Surrogate-model predictions

ML-estimated r2SCAN+rVV10 predicts that orthorhombic Zr2Se(010) deposited on hexagonal Sc2O2S(0001) (remark: this method failed a lab check: work of separation) has a work of separation of 1.48 J/m^2.